Predictions of a model fitted to DFT for real and hypothetical materials (not simulated directly).

Calculations on caesium hexatantalate (space group I4/m) with ML-r2SCAN + spin-orbit coupling yield a conduction spin splitting of 0.0 meV.
Calculations on Bi<sub>2</sub>Ga<sub>5</sub>Zr<sub>5</sub>Sb<sub>4</sub> (space group I-42d) with ML-r2SCAN yield a plasmonic quality −ε1/ε2 at 633 nm of 0.00.